ML estimates for possibly hypothetical materials (not calculations):

Ba2NiCoN2 (space group Pmmm)
functional: ML-r2SCAN
sunlight absorbed by an opaque piece: 59.8 %